ML-r2SCAN+rVV10 gives NiSi(111) on top of Li2S(110) (remark: this method failed a lab check) an interfacial work of separation of 1.06 J/m². ML-r2SCAN+rVV10 gives Pd3Te2(010) on top of TbTe(100) (remark: this method failed a lab check) an interfacial work of separation of 1.79 J/m². ML-r2SCAN+rVV10 gives Co2Si(100) on top of InP(110) (remark: this method failed a lab check) an interfacial work of separation of 3.05 J/m². ML-r2SCAN+rVV10 gives I41/amd Mg2NF(101) on R-3m RbNdS2(10-14) (remark: this method failed a lab check) an interfacial work of separation of 0.74 J/m². ML-r2SCAN+rVV10 predicts that HfN(100) on top of NdSe(100) (remark: this method failed a lab check) has an interfacial work of separation of 1.17 J/m². ML-r2SCAN+rVV10 predicts that tetragonal ZrO2(001) on top of AlF3(01-12) (remark: this method failed a lab check) has an interfacial work of separation of 1.37 J/m². ML-r2SCAN+rVV10 gives TaC(100) on top of Zn2SiO4(21-31), lattice match 3 (remark: this method failed a lab check) an interfacial work of separation of 1.54 J/m². ML-r2SCAN+rVV10 predicts that BaTe2(101) on top of AgGaS2(101) (remark: this method failed a lab check) has an interfacial work of separation of 0.76 J/m².